## Ga2Ru4LiMg [P4/mmm]
ML-r2SCAN results
Debye characteristic temperature: 416 K